Estimated by a model fitted to DFT

{"formula": "P63/mmc InSe(0001) on Pnma BaCO3(100)", "xc": "ML-estimated r2SCAN+rVV10", "work of separation [J/m²]": 0.24}
{"formula": "bcc Ta(110) with a monoclinic Nb₂Se(100) overlayer", "xc": "ML-estimated r2SCAN+rVV10", "work of separation [J/m²]": 3.44}
{"formula": "TiSi₂(010) (C54 type)/RuAl(110) interface", "xc": "ML-estimated r2SCAN+rVV10", "remark": "this method has passed no lab check, and failed one on pairs that react", "work of separation [J/m²]": 4.33}
{"formula": "anti-ThCr2Si2-type Gd₂BiO₂(103) with a cubic SrHg(100) overlayer", "xc": "ML-estimated r2SCAN+rVV10", "work of separation [J/m²]": 1.5}
{"formula": "aluminium diboride-structured ScB₂(101̄1)/Ag(001) interface", "xc": "ML-estimated r2SCAN+rVV10", "remark": "this method has passed no lab check, and failed one on pairs that react", "work of separation [J/m²]": 2.18}
{"formula": "orthorhombic CaAg(111) with a monoclinic Pt₆Si₅(001) overlayer", "xc": "ML-estimated r2SCAN+rVV10", "work of separation [J/m²]": 2.45}
{"formula": "β-YF3-structured YF₃(111)/AgMg(110) interface", "xc": "ML-estimated r2SCAN+rVV10", "remark": "this method failed a lab check: a work of adhesion's change between two substrates", "work of separation [J/m²]": 0.73}
{"formula": "orthorhombic AlGaN₂(100) [wurtzite (11-20)] with an α-Cr₂O₃(011̄2) overlayer", "xc": "ML-estimated r2SCAN+rVV10", "work of separation [J/m²]": 3.7}
{"formula": "tetragonal SrHCl(001) with a eulytite-type Bi₄Ge₃O₁₂(110) overlayer", "xc": "ML-estimated r2SCAN+rVV10", "work of separation [J/m²]": 0.45}
{"formula": "cubic CaTe(100) with a tetragonal PbClF(001) overlayer", "xc": "ML-estimated r2SCAN+rVV10", "work of separation [J/m²]": 0.26}
{"formula": "trigonal CaMg₂Sb₂(0001) with a cubic TiW(111) [bcc (111)] overlayer", "xc": "ML-estimated r2SCAN+rVV10", "remark": "this method failed a lab check: work of separation", "work of separation [J/m²]": 2.55}
{"formula": "antiperovskite Ti₃InN(111) with a perovskite Ti₃AlC(100) overlayer", "xc": "ML-estimated r2SCAN+rVV10", "work of separation [J/m²]": 3.55}